Machine-learning estimates, not calculations

## HfO2 (space group Pca21), Te hopping via vacancies, polar orthorhombic, on O's site, paired with a vacancy of O, charge +2
surrogate HSE06 results
migration barrier: 2.45 eV